Estimated by a model fitted to DFT

ML-HSE06 predicts that Zn on Ga's site next to interstitial Mn in CuAu-I ordered InGaAs2 in P-4m2 (an ordered alloy) (remark: shallow levels aren't counted) has a transition level above valence band (+1/0) of 0.58 eV. estimated HSE06 predicts that the Na_Ge–Li_i pair in argutite (germanium dioxide) (remark: shallow levels aren't counted) has a transition level above valence band (0/-1) of 1.01 eV.